Rough figures, taken from calculations and perturbed at random

wurtzite ZnO, Li_Zn-Sn_Zn complex by approximate HSE06 (remark: Li_Zn probably holds its hole too weakly here) => binding energy evaluated at the conduction band's bottom 1.26 eV
rhombohedral LaAlO3, substitutional Hf on the Al sublattice paired with a missing O atom by approximate HSE06 => binding energy (positive if they attract) (Hf_Al(+1) + v_O(0) + e⁻ → Hf_Al–v_O(0)) 0.52 eV
hexagonal GaN, C on N's site next to Li on Ga's site by approximate HSE06 (remark: C_N–Li_Ga can rearrange into a lower defect) => complex binding energy, C_N(+1) + Li_Ga(0) → C_N–Li_Ga(+1) 3.36 eV
diamond cubic Si (space group Fd-3m), nearest-neighbour configuration of the Li interstitial and Sn occupying one Si site by approximate HSE06 => equilibrium binding energy at the valence band's top 0.08 eV
rutile SnO2 (space group P42/mnm), Ga on the Sn site paired with a H atom at an interstitial site by approximate HSE06 => fixed-charge binding energy (q = 0) 1.01 eV
4H-SiC (space group P63mc), single C vacancy immediately neighbouring a single Si atom replacing C by approximate HSE06 (remark: Si_C–v_C can rearrange into a lower defect) => binding energy associated with Si_C(0) + v_C(-1) → Si_C–v_C(-1) 1.19 eV
wurtzite AlN (space group P63mc), nearest-neighbour pair of Li at a site normally held by Al and C on the N sublattice by approximate HSE06 (remark: C_N–Li_Al(+2) has rearranged away from the named sites; C_N–Li_Al can rearrange into a lower defect) => energy lowering upon pairing, C_N(+1) + Li_Al(+1) → C_N–Li_Al(+2) 3.96 eV
monoclinic HfO2, Lu_Hf substitutional defect and Al occupying one Hf site side by side by approximate HSE06 => pair binding energy (Al_Hf(-1) + Lu_Hf(-1) → Al_Hf–Lu_Hf(-2)) 0.04 eV
ZB GaAs, substitutional N on the As site paired with Si at a site normally held by Ga at nearest-neighbour distance by approximate HSE06 => energy released by the reaction N_As(0) + Si_Ga(+1) + 2 e⁻ → N_As–Si_Ga(-1) 0.34 eV
C (space group Fd-3m), O_C substitution paired with an O atom occupying a C site by approximate HSE06 => association energy for O_C(-1) + O_C(-1) → O_C–O_C(-2) 4.22 eV
bulk hexagonal BN, nearest-neighbor pair of a H_i interstitial and substitutional Mg on the B sublattice by approximate HSE06 => binding energy evaluated at the valence band's top 1.43 eV
MgO (space group Fm-3m), Sc on the Mg sublattice with an empty O lattice site as its nearest neighbour by approximate HSE06 => binding energy, neutral complex from neutral partners 0.43 eV
corundum (Al2O3), Zn on the Al sublattice in the first coordination shell of substitutional La on the Al site by approximate HSE06 => binding energy (positive if they attract) (Fermi level at the conduction band's bottom) 0.4 eV
HfZrO4 (space group Pc), C_O-La_Zr complex, an ordered alloy by approximate HSE06 => binding energy of the pair in charge state -1 0.78 eV
beta-Si3N4, first-neighbour pair formed by Hf occupying one Si site and C occupying one Si site by approximate HSE06 => charge-neutral pair binding energy 0.56 eV
β-Ga2O3, substitutional Si on the Ga sublattice next to substitutional Sn on the Ga sublattice by approximate HSE06 => binding energy (positive if they attract) (Fermi level at mid-gap) 0.25 eV